| formula | space group | case | functional | frequency below which phonons contribute 90% of κ<sub>L</sub> [cm^-1] |
|---|---|---|---|---|
| CsCaBi | P4/nmm | at 300 K | ML-r2SCAN+rVV10 | 98 |
| Ba<sub>3</sub>SbN | Pm-3m | temperature: 300 K | ML-r2SCAN+rVV10 | 240 |
| barium aluminum oxide BaAl<sub>2</sub>O<sub>4</sub> | P4<sub>1</sub>22 | temperature: 300 K | ML-r2SCAN+U | 533 |
| Ca3H6N3Cl2F | P21/c | at 300 K | ML-r2SCAN+rVV10 | 157 |
| K3Na2Pu2TlCl12 | Fm-3m | at 300 K | ML-r2SCAN+U+rVV10 | 87 |
| SrVGa<sub>3</sub>CuSe<sub>5</sub>S | P2<sub>1</sub>/c | temperature: 300 K | ML-DFT-r2SCAN | 99 |
| SrMnSbBr | P4/nmm | temperature: 300 K | ML-DFT-r2SCAN | 103 |
| Ba<sub>8</sub>Ti<sub>3</sub>Sn<sub>6</sub>Pb<sub>4</sub>O<sub>30</sub> | P1 | temperature: 300 K | ML-DFT-r2SCAN | 272 |
| K2Li2GdInF10 | P-1 | at 300 K | ML-DFT-r2SCAN | 155 |
| Cs2U2BrClO6 | P41 | at 300 K | ML-DFT-r2SCAN | 390 |
| Li<sub>6</sub>(SO<sub>4</sub>)<sub>2</sub>ClF | Fm-3m | temperature: 300 K | ML-DFT-r2SCAN | 185 |
| strontium yttrium fluoride SrY<sub>2</sub>F<sub>8</sub> | P4/mmm | temperature: 300 K | ML-DFT-r2SCAN | 204 |
| Zn<sub>2</sub>NiTeO<sub>6</sub> | P-1 | temperature: 300 K | ML-r2SCAN+U | 143 |
| CsIn<sub>5</sub>Ge<sub>19</sub>Se<sub>4</sub>S<sub>26</sub> | P-42m | temperature: 300 K | ML-r2SCAN+rVV10 | 103 |
| francium gadolinium molybdenum oxide FrGdMo<sub>4</sub>O<sub>14</sub> | Iba2 | temperature: 300 K | ML-r2SCAN+U | 321 |
| CaLa3CrSnO9 | P-1 | at 300 K | ML-r2SCAN+U | 201 |
| Mg4TaMn2NbO12 | P-1 | at 300 K | ML-r2SCAN+U | 229 |
| PbCo<sub>2</sub>(BiO<sub>4</sub>)<sub>2</sub> | R-3 | temperature: 300 K | ML-r2SCAN+U | 174 |
| La2WO5(O2) | P-1 | at 300 K | ML-DFT-r2SCAN | 178 |
| lithium vanadium selenide LiVSe<sub>2</sub> | P6<sub>3</sub>/mmc | temperature: 300 K | ML-DFT-r2SCAN | 152 |
| MgMnAs4Se8 | R3m | at 300 K | ML-r2SCAN+rVV10 | 100 |
| thallium samarium molybdenum oxide TlSmMo<sub>2</sub>O<sub>8</sub> | Pbcn | temperature: 300 K | ML-DFT-r2SCAN | 376 |
| La<sub>3</sub>Sc<sub>2</sub>SbS<sub>9</sub> | I4/mmm | temperature: 300 K | ML-r2SCAN+rVV10 | 175 |
| B<sub>3</sub>CrO<sub>6</sub> | R-3 | temperature: 300 K | ML-r2SCAN+U | 253 |